Estimated by a model fitted to DFT

1. RbLuO2(10-14)/KLaS2(10-11) stack: ML-predicted r²SCAN+rVV10 work of interfacial separation 0.49 J/m2
2. ScAl3(110)/BaS3(001) stack: ML-predicted r²SCAN+rVV10 (remark: this method failed a lab check: work of separation) work of interfacial separation 2.37 J/m2
3. CoSi2(110)/In4Sn3O12(001) stack: ML-predicted r²SCAN+rVV10 (remark: this method failed a lab check: work of separation) work of interfacial separation 2.07 J/m2
4. LaZn5(11-21)/Nb4N5(001) stack: ML-predicted r²SCAN+rVV10 work of interfacial separation 2.15 J/m2
5. Nb3Si(100)/Zr(10-10) stack: ML-predicted r²SCAN+rVV10 work of interfacial separation 4.17 J/m2
6. Rh(110)/ZrRh3(110) stack: ML-predicted r²SCAN+rVV10 work of interfacial separation 5.76 J/m2
7. HfB2(11-20)/Li2PdO2(011) stack: ML-predicted r²SCAN+rVV10 (remark: this method failed a lab check: work of separation) work of interfacial separation 1.53 J/m2
8. Co2FeAl(111)/CaAgP(10-10) stack: ML-predicted r²SCAN+rVV10 (remark: this method failed a lab check: work of separation) work of interfacial separation 3.26 J/m2
9. CoPt(101)/Pt5Se4(001) stack: ML-predicted r²SCAN+rVV10 work of interfacial separation 1.96 J/m2
10. Pm-3m HfIr3(111) on I-42m Cu2HgGeS4(103): ML-predicted r²SCAN+rVV10 (remark: this method failed a lab check: work of separation) work of interfacial separation 2.4 J/m2
11. Pm-3m Ni3Ge(110) on Fm-3m Au(110): ML-predicted r²SCAN+rVV10 work of interfacial separation 3.18 J/m2
12. MgO2H2(0001)/BeTe(111)A stack: ML-predicted r²SCAN+rVV10 work of interfacial separation 0.32 J/m2